# Properties predicted by machine learning for possibly hypothetical materials

Within ML-DFT-r2SCAN, Zn4Pt4Co (space group #139) is found to have a plasma frequency of 5.31 eV.

LaGa2Pd4Zn (space group #166) was studied in ML-DFT-r2SCAN, where its plasma frequency equals 5.05 eV.

BeV2Ga3Si3Ge2 (space group R-3m) was studied in ML-DFT-r2SCAN, where its plasma frequency equals 3.30 eV.

Within ML-DFT-r2SCAN, LaPt2Zn3 (space group #191) is found to have a plasma frequency of 5.63 eV.

Pd2TaHf (space group #123) was studied in ML-DFT-r2SCAN, where its plasma frequency equals 5.80 eV.

CaZn2Al3 (space group #72) was studied in ML-DFT-r2SCAN, where its plasma frequency equals 4.97 eV.

Within ML-DFT-r2SCAN, Ti4BiMo2C (space group #81) is found to have a plasma frequency of 2.36 eV.

Within ML-DFT-r2SCAN, La4RuAl (space group #15) is found to have a plasma frequency of 2.20 eV.

Nb3MoMg (space group #12) was studied in ML-DFT-r2SCAN, where its plasma frequency equals 3.49 eV.

La3RuPd2 (space group #123) was studied in ML-DFT-r2SCAN, where its plasma frequency equals 3.95 eV.

Ca3Cu2Ag4 (space group #47) was studied in ML-DFT-r2SCAN, where its plasma frequency equals 5.41 eV.

Within ML-DFT-r2SCAN, ScFe6Ge4 (space group #166) is found to have a plasma frequency of 1.77 eV.

Within ML-r²SCAN+rVV10, from the Fermi surface, Nd7PuIn3Bi21 (space group #139) is found to have a mean plasma frequency of 3.61 eV.

ordered Hf0.5Zr0.5Cu (space group #123) was studied in ML-DFT-r2SCAN, where its plasma frequency equals 4.04 eV.

YAg2Al4Ge (space group #129) was studied in ML-DFT-r2SCAN, where its plasma frequency equals 4.34 eV.

Sr6La3HfPd2 (space group Pm) was studied in ML-DFT-r2SCAN, where its plasma frequency equals 1.38 eV.

Within ML-DFT-r2SCAN, La2RhAu3Zn4 (space group #115) is found to have a plasma frequency of 4.07 eV.

Ca2MgFe2 (space group C2/c) was studied in ML-DFT-r2SCAN, where its plasma frequency equals 2.13 eV.

Within ML-DFT-r2SCAN, Ta6TiVNiW4Au (space group #12) is found to have a plasma frequency of 3.23 eV.

Ti2Fe2CoAuGa2 (space group #38) was studied in ML-DFT-r2SCAN, where its plasma frequency equals 2.72 eV.

CaRuIrC2 (space group #119) was studied in ML-DFT-r2SCAN, where its plasma frequency equals 3.97 eV.

Hf4Ag3H4Pd (space group #139) was studied in ML-DFT-r2SCAN, where its plasma frequency equals 3.70 eV.

Within ML-DFT-r2SCAN, TiRu4Al3 (space group I4/mmm) is found to have a plasma frequency of 5.25 eV.

TiGe3 (space group #15) was studied in ML-DFT-r2SCAN, where its plasma frequency equals 4.04 eV.